Machine-learning estimates, not calculations

According to ML-estimated r²SCAN+rVV10, Ru(0001) on BaF2(111) (fluorite structure) (remark: this method failed a lab check: a work of adhesion's change between two substrates) has an interface separation energy of 0.64 J/m2.